C6 Ni12 Pd8 Pt4 V3 (space group Imm2, No. 44)
functional: ML-r²SCAN
shear modulus: 73 GPa

a-Si$_{0.53}$La$_{0.35}$Mg$_{0.12}$O$_{0.87}$N$_{0.56}$
functional: an ML model of a learned potential
density ρ: 4.4 g cm⁻³

magnesium sulfide (MgS) (space group P$\bar{3}$1c, No. 163), Li incorporated on the Mg sublattice (Li$_\text{Mg}$)
functional: ML-HSE06
remark: further charges may be stable
acceptor ionization energy (0/-1): 0.5 eV

EuPd2Al (space group Pnma)
functional: ML-r²SCAN
K$_0$: 89 GPa

PbZr$_x$Ge$_{1-x}$O$_3$ (x = 0.25)–sodium tantalate heterointerface, coherently strained to (001)-oriented CaGeO$_3$
functional: an ML model of a dielectric-dependent hybrid+SOC
remark: this method failed a lab check
hole barrier from PbZr$_{0.25}$Ge$_{0.75}$O$_3$ into NaTaO$_3$: 1.3 eV

CuTi$_2$O$_5$ (copper titanium oxide) (space group Cmcm, No. 63), neutral O vacancy (V$_\text{O}$), O-rich growth conditions
functional: ML-r²SCAN+U
E$_{form}$: 3.0 eV

AuCu on a 4H-SiC(000$\bar{1}$) substrate
functional: ML-r²SCAN
interface energy: 1.6 J m⁻²

Ga7 Ge2 Mg3 Ru2 (space group I4/mmm, No. 139)
functional: ML-r²SCAN
K$_0$: 91 GPa

Tm$_2$BeSi$_3$ (thulium beryllium silicide) (space group Fmmm, No. 69), (111) slab
functional: ML-r²SCAN
work function Φ: 4.1 eV

AlOF (space group P-6m2)
functional: ML-r²SCAN
ΔH$_f$: -3.4 eV/atom

amorphous Ta70N20La10 oxide
functional: ML-r²SCAN
remark: a learned potential made the glass
total dielectric constant (electronic + ionic): 19

V$_3$Be/a-HfSiO$_4$ gate stack
functional: ML-r²SCAN
remark: a learned potential made the glass
unrelaxed work of adhesion: 2.3 J m⁻²

orthorhombic V$_2$B$_3$(010)/D03 LaMg$_3$(111) interface, coincidence cell 3
functional: ML-r²SCAN+rVV10
remark: this method failed a lab check
ideal work of separation (W$_{sep}$): 2.9 J m⁻²

C$_{17}$H$_{18}$O$_5$ (space group C2, No. 5)
functional: ML-r²SCAN+rVV10
predicted band gap: 3.4 eV

La6 S1 Te3 Tl2 (space group C2/m, No. 12), (11$\bar{2}$) slab
functional: ML-r²SCAN+rVV10
work function Φ: 3.2 eV

amorphous SiO$_2$/HfO$_2$ gate stack with 50% Ba–50% Bi oxide dipole layer
functional: ML-r²SCAN
remark: a learned potential made the glass; this method failed a lab check; the HfO2 is largely crystalline
change in threshold voltage: -1.16 V

calcium oxide (001)–titanium nitride (001) interface
functional: ML-r²SCAN+rVV10 with HSE06 band edges
n-SBH: 1.9 eV

amorphous Hf55La23Zr12Y10 oxide
functional: ML-r²SCAN with HSE06's shift
remark: a learned potential made the glass; this method failed a lab check
predicted Tauc gap energy E$_T$: 5.4 eV

Mn$_5$Cr$_2$Co$_7$As$_4$ (manganese chromium cobalt arsenide) (space group P4/nmm, No. 129)
functional: ML-HSE06
predicted band gap: 0.0 eV

Nb1 O16 Sb3 Sn15 Ti5 (space group P3m1, No. 156)
functional: ML-r²SCAN, from the Fermi surface
direction-averaged plasma frequency: 3.2 eV

Au4 Cl1 I3 (space group Cmm2, No. 35)
functional: ML-HSE06
predicted band gap: 2.2 eV

Ag1 Mg4 Sb5 Si1 (space group P1, No. 1)
functional: ML-HSE06
predicted band gap: 0.7 eV

As1 S6 Sc3 (space group R3, No. 146), neutral As vacancy (V$_\text{As}$), As-rich growth conditions
functional: ML-r²SCAN+rVV10
E$_{form}$: 2.2 eV

amorphous SiO$_2$/HfO$_2$ gate stack with 75% Ti–25% Ho oxide dipole layer
functional: ML-r²SCAN
remark: a learned potential made the glass; this method failed a lab check; the HfO2 is largely crystalline
change in threshold voltage: -0.11 V